# Values estimated by a neural network for real and hypothetical materials (not first-principles results)

With ML-r²SCAN, we obtain for V2Ga5 on O-terminated diamond(001) an areal energy density of the interface of -2.50 J/m2.
Calculations on the interface between YAs and 6H-SiC(0001) with ML-r²SCAN yield an areal energy density of the interface of 2.15 J/m2.
Calculations on the interface between Ru and diamond(001) with ML-r²SCAN yield an areal energy density of the interface of 4.32 J/m2.
With ML-r²SCAN, we obtain for the interface between Ni2Ga3 and BAs(001) an areal energy density of the interface of 1.12 J/m2.
Calculations on the interface between Au5Sn and GaSb(001) with ML-r²SCAN yield an areal energy density of the interface of 0.20 J/m2.
Calculations on the interface between MgAu and Si(111) with ML-r²SCAN yield an areal energy density of the interface of 0.81 J/m2.
Calculations on CuZn on H-terminated diamond(110) with ML-r²SCAN yield an areal energy density of the interface of 0.20 J/m2.
Calculations on the interface between Nb3Ga and F-terminated diamond(110) with ML-r²SCAN yield an areal energy density of the interface of -3.10 J/m2.